Estimates for ideal, clean interfaces

1. Bi(0001) on Ti-ended Ti5Si3(10−11) (Mn5Si3 structure): ML-predicted r²SCAN+rVV10 (remark: this method has passed no lab check, and failed one on pairs that react) work of separation 1.65 J m⁻²
2. chromium(100)/copper gallium sulfide (110) interface: ML-predicted r²SCAN+rVV10 (remark: this method failed a lab check: work of separation) work of separation 1.95 J m⁻²
3. YGa2(0001)/dimolybdenum nitride (001) interface: ML-predicted r²SCAN+rVV10 work of separation 2.54 J m⁻²
4. niobium phosphide (001)/barium trisulfide (001) interface: ML-predicted r²SCAN+rVV10 (remark: this method failed a lab check: work of separation) work of separation 2.84 J m⁻²